Estimated by a model fitted to DFT

ML-estimated HSE run on ZrO2 in P21/c, vanadium migration by the interstitial mechanism, monoclinic, charge +2 finished: migration barrier = 2.69 eV